Machine-learning estimates (not calculations).

formula & functional & remark & Young's modulus (Y) [GPa] \\
\hline
a-SiCaON (31.3 at.% Si, 7.3 at.% Ca, 44.2 at.% O and 17.2 at.% N) & ML-r2SCAN+rVV10 & a learned potential made the glass & 101 \\
a-Fe-Si-C-H (29 at.% Si, 24 at.% C and 17 at.% H, balance Fe, ρ = 2.176 g/cm³) & ML-r2SCAN+rVV10 & a learned potential made the glass & 151 \\
a-Se-S-Ge (33 at.% S and 16 at.% Ge, balance Se) & ML-r2SCAN+rVV10 & a learned potential made the glass & 11.5 \\
a-Hf-Te-Sb (28 at.% Te and 22 at.% Sb, balance Hf) & ML-r2SCAN+rVV10 & a learned potential made the glass & 64 \\
a-SiGeBON (19.3 at.% Si, 17.08 at.% Ge, 0.74 at.% B, 40.87 at.% O and 22.01 at.% N) & ML-r2SCAN+rVV10 & a learned potential made the glass & 99 \\
amorphous La-doped In₂O₃ (8 cation % La) & ML-r2SCAN+rVV10 & a learned potential made the glass & 105 \\
amorphous phosphorus tin bismuth oxide (P₀.₃₉Sn₀.₃₇Bi₀.₂₄O₂.₀₇₅) & ML-r2SCAN+rVV10 & a learned potential made the glass & 64 \\
a-Se-S (31 at.% S, balance Se) & ML-r2SCAN+rVV10 & a learned potential made the glass & 10.6 \\
a-La-Ba-Zr-O (cation ratio La:Ba:Zr = 89:6:5) & ML-r2SCAN+rVV10 & a learned potential made the glass & 74 \\
amorphous hafnium tantalum strontium oxide (Hf₀.₄₉Ta₀.₄₄Sr₀.₀₇O₂.₁₅) & ML-r2SCAN+rVV10 & a learned potential made the glass & 115 \\
a-LaBON (42 at.% La, 2.2 at.% B, 34.6 at.% O and 21.2 at.% N) & ML-r2SCAN+rVV10 & a learned potential made the glass & 67 \\
amorphous Ge17S53Hf30 & ML-r2SCAN+rVV10 & a learned potential made the glass & 62 \\